Estimates, from a fitted model

Each compound, then its ML-estimated band gap energy [eV]
Zn3H20Ge0.6C15.4O18: 3.7
MnSn0.2Si0.8N2: 3.0
Ca2Mn0.05Cu0.95O2Br2: 2.1
Ti0.8864Se0.2216Fe1.222Sb: 0.24
NaLa0.95Y0.05SiSe4: 2.8
SrBiSO (P4/nmm): 1.2
ZrGe0.05Sn0.95Pd: 0.47
As2BaCaMg: 1.4
Pb0.3Sn0.7Te: 0.08
KYbZnS3: 2.5
Y6ZnS12: 2.5
Cs2GeTeO6: 4.2
Cs2LiAlI6: 4.0
Dy5S7: 2.7
ZnIn2Se2.68Te1.32: 1.7
Cs1.8Na0.2P2PdSe6: 1.7
K1.25Bi6.525Ga0.725Pb3.5Se15: 0.57
Li0.2Ag0.8InSe2: 1.4
GaSb0.4As0.6: 0.8
In2Li2Se6Si0.8Sn0.2: 2.4
Li2Cd3S3.68Mo0.32O12: 4.2
NiSeF: 1.6
CuSbPbS0.73Se2.27: 0.9
CoK2O2: 2.3
O0.85Se0.15H2: 4.9
Cu4Ta2O9: 2.4
Zr0.7Ru0.3TiO4: 2.0
Sr2Mn1.94Ni0.06O5: 1.8
BaPd3O4: 0.41
LiB5Se8: 2.6
YbMn0.9Ca0.1O3 (P6_3cm): 1.6
K2PdI2Br4 (I4/mmm): 1.4